Estimates from a network trained on simulations (not calculations).

Formula	Space group	System	Theory	Remark	Result
non-crystalline Ga0.09Te0.57S0.34	-	-	ML-r2SCAN with HSE06's shift	a learned potential made the glass; this method failed a lab check	estimated E_Tauc 0.6 eV
Br-doped Ta at 450 K	-	-	ML-r2SCAN	-	grain boundary segregation free energy -1.6 eV
In0.8125Ga0.1875As/InAs on InP(110)	-	-	ML-HSE06 + spin-orbit coupling	this method failed a lab check	valence band step from InAs to In0.8125Ga0.1875As -0.1 eV
a-Co0.61Cr0.24Hf0.15	-	-	ML-r2SCAN	a learned potential made the glass	dens. 9.7 g cm⁻³
non-crystalline Mg0.59Y0.25Si0.16O1.28	-	-	ML-r2SCAN	a learned potential made the glass	E_form -3.1 eV atom⁻¹
tetragonal Rb2HgO2 (001) on a cubic InP (111)B substrate	-	-	ML-r2SCAN+rVV10	this method failed a lab check	work of interfacial separation 0.7 J/m²
Ga2O2(CO3)	Cmcm	(011) surface	ML-r2SCAN	-	ionization energy 7.6 eV
Nb3Ge on SiGe(110)	-	-	ML-r2SCAN	-	areal energy density of the interface 0.6 J/m²
triclinic Ra2ZrTiSi2O10	P-1	hydrogen in an interstitial position	ML-HSE06	further charges may be stable	(0/1+) donor level above the valence band 3.7 eV
trigonal Ti3Ge5Ir4Os6Ru2	P3	-	ML-r2SCAN	-	B_0 270 GPa
cubic Ca3PBr3	Pm-3m	oxygen replacing phosphorus	ML-DD-RSH-CAM	further charges may be stable	(0/1+) donor level above the valence band 2.9 eV
monoclinic K6Tb2Sc2Sn3Pb3Br24	P21/c	-	ML-r2SCAN+rVV10	-	electron effective mass 3 mₑ